Estimated by a model fitted to DFT

rhombohedral LaAlO₃(10-14)/t-ZrO₂(100) interface by ML-r2SCAN+rVV10 -> work of separation (WoS) 1.87 J/m²
CuInSe₂(110)/SrTiO₃(110) interface by ML-r2SCAN+rVV10 -> work of separation (WoS) 0.97 J/m²
P6/mmm NdGa2(0001) on P63/mmc ZrNi3(10-10) by ML-r2SCAN+rVV10 -> work of separation (WoS) 3.51 J/m²
Ca(111)/Si-terminated Mo₅Si₃(110) by ML-r2SCAN+rVV10 (remark: this method has passed no lab check, and failed one on pairs that react) -> interfacial cleavage energy 2.25 J/m²
GdGaO₃(001)/LiO(11-20) interface by ML-r2SCAN+rVV10 -> work of separation (WoS) 2.14 J/m²
TaMoN(001)/Co₂MnGe(100) interface by ML-r2SCAN+rVV10 -> work of separation (WoS) 2.75 J/m²
KLaO₂(10-14)/monoclinic BiVO₄(010) interface by ML-r2SCAN+rVV10 -> work of separation (WoS) 1.1 J/m²
Mo(100)/ZnIn₂Te₄(001) interface by ML-r2SCAN+rVV10 (remark: this method failed a lab check: work of separation) -> work of separation (WoS) 2.66 J/m²
PtGe₂(110)/Ta₂B(211) interface by ML-r2SCAN+rVV10 -> work of separation (WoS) 3.02 J/m²
TaSb₂(001)/LaN(100) interface by ML-r2SCAN+rVV10 (remark: this method failed a lab check: work of separation) -> work of separation (WoS) 1.98 J/m²
Ce(111)/ZnTiO₃(0001) by ML-r2SCAN+rVV10 (remark: this method failed a lab check: a work of adhesion's change between two substrates) -> interfacial cleavage energy 2.06 J/m²
V₃B₂(100)/LaYO₃(001) interface by ML-r2SCAN+rVV10 (remark: this method failed a lab check: work of separation) -> work of separation (WoS) 2.12 J/m²
InGaP₂(100) [zincblende (110)]/NaLuS₂(10-14) interface by ML-r2SCAN+rVV10 -> work of separation (WoS) 0.64 J/m²
Fm-3m Pd(100) on Pm-3m RuAl(110) by ML-r2SCAN+rVV10 -> work of separation (WoS) 4.26 J/m²
Y₂BiO₂(103)/SrAl₄O₇(100) interface by ML-r2SCAN+rVV10 (remark: this method failed a lab check: work of separation) -> work of separation (WoS) 0.99 J/m²
P4/mmm MnIr(110) on I-42d CdSnP2(110) by ML-r2SCAN+rVV10 (remark: this method failed a lab check: work of separation) -> work of separation (WoS) 2.61 J/m²
Sm(0001)/CrB₄(001) interface by ML-r2SCAN+rVV10 -> work of separation (WoS) 3.51 J/m²
Zr₂InN(0001)/SrTl(110) interface by ML-r2SCAN+rVV10 -> work of separation (WoS) 2.26 J/m²
P42/mnm IrO2(101) on P63/mmc Ru(10-10) by ML-r2SCAN+rVV10 -> work of separation (WoS) 4.21 J/m²
P42/mnm TaO2(110) on P4/mbm Hf3Si2(100) by ML-r2SCAN+rVV10 -> work of separation (WoS) 3.56 J/m²
HoTl(110)/Ir₂Si(100) interface by ML-r2SCAN+rVV10 -> work of separation (WoS) 3.93 J/m²
Pnma Ni2Si(100) on P-3m1 Ta2C(10-10) by ML-r2SCAN+rVV10 -> work of separation (WoS) 5.16 J/m²
YGe(010)/Cu₂SnTe₃(010) interface by ML-r2SCAN+rVV10 -> work of separation (WoS) 1.35 J/m²
CsH(100)/SrAgP(10-12) interface by ML-r2SCAN+rVV10 -> work of separation (WoS) 0.68 J/m²